Estimated by a model fitted to DFT

crystal, theory, remark, W_sep [J m-2]
HfSe₃(001) grown on BiO₂(100), surrogate r2SCAN+rVV10, -, 0.23
CoAl(110)/GeO₂(100) (rutile type) interface, surrogate r2SCAN+rVV10, this method failed a lab check: a work of adhesion's change between two substrates, 1.58